Rough figures, taken from calculations and perturbed at random

Compound, Space group, Case, Functional, Remark, Result
o-HfO2, Pca21, complex of a vacant Hf site and the O vacancy, approximate HSE06, the host may rearrange around v_Hf–v_O(0); v_Hf(0) can rearrange into a lower defect; the host may rearrange around v_Hf(0); v_Hf can rearrange into a lower defect, binding energy (positive if they attract) (between neutral defects) 6.37 eV
cubic CdTe, -, Ga on the Cd site next to Ga at a Cd site, approximate HSE06, -, pair binding energy at total charge 0 -0.08 eV
wurtzite GaN, P63mc, complex of P substituting for N and a N_i interstitial, approximate HSE06, -, binding energy of the complex formed via P_N(0) + N_i(0) → P_N–N_i(0) 0.59 eV
rock-salt MgO, -, Ga substituting for Mg in the first coordination shell of the V_Mg defect, approximate HSE06, -, neutral-state association energy 5.23 eV
beta-SiC, -, Be on the Si site, approximate HSE06, -, (0/-1) level measured from the valence band maximum 0.54 eV
bixbyite Y2O3, -, N on the O site next to a H atom at an interstitial site, approximate HSE06, -, Fermi-level-dependent binding energy at the conduction band's bottom -0.26 eV
monoclinic ZrO2, -, La_Zr-H_i pair, approximate HSE06, -, binding energy (positive if they attract) (La_Zr(-1) + H_i(-1) → La_Zr–H_i(-2)) 0.15 eV
rutile SnO2, -, Mg substituting for Sn, approximate HSE06, -, (0/-1) level measured from the valence band maximum 1.13 eV